In place of calculations or measurements, all entries below give a machine-learned model's estimate of what the named method would yield. Some random noise has been added.

Applied to an interstitial W atom at the buried interface of Sc-covered SiGe(001) (remark: an idealized interface), estimated r2SCAN meta-GGA gives the interface segregation energy (referenced to the dopant inside the semiconductor, negative if the best interface site attracts it) as about -1.47 eV.
With exchange and correlation described by estimated r2SCAN meta-GGA, the segregation energy for the a-Zn0.7Zr0.3O1.3/Si(001) interface with one Sn atom in place of a host Si atom (remark: an idealized interface; a learned potential made the glass) is about -0.3 eV.
At the estimated HSE06 hybrid DFT level, the E_bind (> 0 is attractive) for neutral pair from neutral constituents for the (Va_W–Ru_W) defect complex in 2H-Se₂W is 0.3 eV.
When interstitial Cl next to interstitial Mo in 3C-SiC (F-43m) is treated with estimated HSE06 hybrid DFT, the binding energy of the complex (neutral pair from neutral constituents, > 0 is attractive) is 2.4 eV.
The predicted binding energy Eb (neutral pair from neutral constituents, > 0 is attractive) for the complex formed by a Hf-for-Si substitution and a vanadium interstitial defect in Si2N2O (disilicon dinitride oxide) (Cmc21), using estimated HSE06 hybrid DFT, is 0.77 eV.
The estimated r2SCAN meta-GGA data give the dopant segregation energy for the Re/Si(110) interface with a single Ta interstitial (remark: an idealized interface) as -3.0 eV.
Estimated HSE06 hybrid DFT | H on Te's site next to interstitial Li in zinc-blende CdTe (F-43m) | binding energy (positive if they attract) (between neutral defects) | 1.0 eV
In the estimated HSE06 hybrid DFT description of the B–Nb complex (B$_\text{Ge}$–Nb$_\text{i}$) in α-germanium, the binding energy (positive if they attract) (between neutral defects) is 1.6 eV.
The relaxed separation work (lower of the values for leaving the impurity on the film or on the substrate) that estimated r2SCAN meta-GGA assigns to Al(111) on B-terminated TaB2(0001) (aluminium diboride structure) with N at 1/3 monolayer coverage between them (remark: not checked against measurements) is about 1.1 J m⁻².
Estimated HSE06 hybrid DFT E<sub>b</sub> (neutral pair from neutral constituents, positive if bound) for the Mg<sub>Zn</sub>–Br<sub>S</sub> complex in zinc blende ZnS (F-43m, no. 216): 0.7 eV.
In the case of the Ag(111)/TiO2(110) (rutile structure) interface with an amount of H equivalent to 0.19 ML (remark: this method failed a lab check: a work of adhesion's change between two substrates), the relaxed adhesion energy (work per area to split the interface, minimized over which surface keeps the impurity) from estimated r2SCAN+rVV10 is about 0.86 J m⁻².
With exchange and correlation described by estimated r2SCAN meta-GGA, the best-site segregation energy for Mo3Ge on Ge(111) with one W atom in an interstitial position at the interface (remark: an idealized interface) is -3.3 eV.
With estimated HSE06 hybrid DFT, the pairing energy (positive if bound) for neutral pair from neutral constituents for a N interstitial defect paired with a Co interstitial defect in rutile TiO2 is 3.66 eV.
